Estimates for ideal, clean interfaces

* tetragonal Hf2Ge(112)/cubic TbHg(110) junction: ML-predicted r2SCAN+rVV10 work of separation (WoS) 2.75 J/m^2
* tetragonal YB4(110)/tetragonal ThOTe(001) junction: ML-predicted r2SCAN+rVV10 (remark: this method failed a lab check: work of separation) work of separation (WoS) 1.01 J/m^2
* cubic YH2(111)/tetragonal SrGa4(112) junction: ML-predicted r2SCAN+rVV10 work of separation (WoS) 1.33 J/m^2
* B2 YAg(110)/monoclinic Cu2GeS3(010) junction: ML-predicted r2SCAN+rVV10 (remark: this method failed a lab check: work of separation) work of separation (WoS) 2.45 J/m^2
* tetragonal TaP(001)/tetragonal SrWO4(001) junction: ML-predicted r2SCAN+rVV10 (remark: this method failed a lab check: work of separation) work of separation (WoS) 1.79 J/m^2
* Sr(001) on MoN(10−11) (δ-MoN structure): ML-predicted r2SCAN+rVV10 (remark: this method has passed no lab check, and failed one on pairs that react) interfacial cleavage energy 1.92 J/m^2
* tetragonal Bi2O2Se(103)/cubic KZnF3(110) junction: ML-predicted r2SCAN+rVV10 work of separation (WoS) 0.65 J/m^2
* cubic V3Sb(100)/cubic ZrRu(100) junction: ML-predicted r2SCAN+rVV10 work of separation (WoS) 4.48 J/m^2